# Values estimated by a neural network for real and hypothetical materials

Compound	Symmetry	System	Method	Surface energy γ [J/m²]
Y3Mg2O3	P63/mcm, hexagonal	(10-10) face	ML-DFT-r2SCAN	0.93
CrCoB2	Amm2	(113) surface	ML-DFT-r2SCAN	2.72